Surrogate-model predictions

| Formula | Method | Remark | Ideal work of separation [J/m^2] |
|---|---|---|---|
| P4/mmm FeNi (101) on a Pm3̄m Mg₃NF₃ (100) substrate | ML-estimated r2SCAN+rVV10 | this method failed a lab check: work of separation | 1.68 |
| Fm3̄m Co (110) on a Pm3̄m MgPd (110) substrate | ML-estimated r2SCAN+rVV10 | - | 2.94 |
| R3̄c Ti₂O₃ (112̄0) on a P4/mmm TaRu (101) substrate | ML-estimated r2SCAN+rVV10 | - | 3.7 |
| Cmcm NiB(010) on I4/m Hf5Te4(110) | ML-estimated r2SCAN+rVV10 | - | 1.68 |
| P6₃/mmc TaS₂ (0001) on a F4̄3m BeS (111)A substrate | ML-estimated r2SCAN+rVV10 | this method failed a lab check: work of separation | 0.7 |
| I-43d Cu15Si4(110) on Pm-3n V3Si(110) | ML-estimated r2SCAN+rVV10 | - | 4.7 |
| Pbca HfO₂ (011) on a P4/mbm KAlF₄ (102) substrate | ML-estimated r2SCAN+rVV10 | - | 0.82 |
| P4/mmm MnPt (101) on a Pm3̄m NbIr₃ (111) substrate | ML-estimated r2SCAN+rVV10 | - | 4.79 |
| Fm3̄m Au (111) on a P6/mmm YCu₅ (101̄0) substrate | ML-estimated r2SCAN+rVV10 | - | 3.13 |
| P4/mmm MnIr (112) on a R3̄m Ti₅Al₂C₃ (0001) substrate | ML-estimated r2SCAN+rVV10 | - | 4.56 |
| P21/c Co2Al9(101) on P63/mmc GaSe(0001) | ML-estimated r2SCAN+rVV10 | this method failed a lab check: work of separation | 0.59 |
| P4/nmm ZrSiSe (001) on a Fd3̄m Bi₂Ir₂O₇ (100) substrate | ML-estimated r2SCAN+rVV10 | - | 0.68 |
| P4̄m2 Ga₂AsP (112) [zincblende (110)] on a Fm3̄m Mg₂Si (110) substrate | ML-estimated r2SCAN+rVV10 | - | 1.13 |
| I41/amd WB(001) on P6/mmm ScB2(10-11) | ML-estimated r2SCAN+rVV10 | - | 4.25 |
| Pm3̄m HfIr₃ (100) on an I4̄2m Cu₂CdGeTe₄ (001) substrate | ML-estimated r2SCAN+rVV10 | this method failed a lab check: work of separation | 2.85 |
| Fd3̄m TiW (110) [bcc (110)] on a Pm3̄m LiTl (100) substrate | ML-estimated r2SCAN+rVV10 | - | 2.24 |
| R3̄m RbLaO₂ (101̄4) on a P6₃/mmc WSe₂ (0001) substrate | ML-estimated r2SCAN+rVV10 | - | 0.47 |
| P3₁12 V₆C₅ (0001) on a Fm3̄m Co (100) substrate | ML-estimated r2SCAN+rVV10 | - | 5.44 |
| Pm3̄n W (100) on a Pnnm NiSb₂ (110) substrate | ML-estimated r2SCAN+rVV10 | - | 3.75 |
| tugarinovite-structured WO₂ (100)–Rh (111) interface | ML-estimated r2SCAN+rVV10 | this method has passed no lab check, and failed one on pairs that react | 2.23 |
| P3̄1m Li₂ZrF₆ (101̄1) on a C2/c Nb₂O₅ (001) substrate | ML-estimated r2SCAN+rVV10 | - | 1.47 |
| Im3̄m Na (110) on a R3m KBrO₃ (112̄0) substrate | ML-estimated r2SCAN+rVV10 | this method failed a lab check: work of separation | 0.86 |
| Fm3̄m ZrN (100) on a Pm3̄m CsPbF₃ (100) substrate | ML-estimated r2SCAN+rVV10 | this method failed a lab check: work of separation | 1.47 |
| Pm3̄m ZrRu (100) on a Fm3̄m CaO (100) substrate | ML-estimated r2SCAN+rVV10 | this method failed a lab check: work of separation | 2.4 |